Surrogate-model predictions (not first-principles results):

At the ML-r²SCAN+rVV10 level, Sc2BeS4 [R-3m] shows a hole mass of 0.89 m_e.

At the ML-r²SCAN and r²SCAN+rVV10 level, Ra2P2S6 [P-3m1] shows a static dielectric constant of 9.3.

At the ML-r²SCAN+rVV10 level, bilayer Pt(OH)2 (remark: this method failed a lab check) shows a work of separation of 0.723 J/m².

According to ML-r2SCAN, CaIr2As2 [P3221] has an electronic permittivity of 30.4.

At the ML-HSE06 level, In3C2F [Pm] shows an estimated band gap of 0.00 eV.

According to ML-r2SCAN, Cu15FeNbLu2 [Fm-3] has a formation energy of -0.06 eV/atom.

According to ML-RPBE, the zinc blende MgTe(1 1 0) surface has an adsorption energy of O by RPBE of 1.00 eV.

According to an ML model of the study of adsorption in HSE06 (starting from r²SCAN's structures), the Ir2AuU(0 0 1) surface [P4/mmm] has an adsorption energy of H by HSE06 of -0.45 eV.

At the ML-r2SCAN level, CsPN2 [C2/c] shows a hole mass of 2.21 m_e.

At the ML-r²SCAN+rVV10 level, In2TeS [P-3m1] shows a formation energy of -0.52 eV/atom.

At the ML-HSE06 level, amorphous As68Al32 oxide (remark: a learned potential made the glass) shows an estimated gap with tail states of 4.68 eV.

According to ML-HSE06, the point defect N_O in C10H16O5 [P1] (remark: further charges may be stable) has a transition level above valence band (0/-1) of 3.13 eV.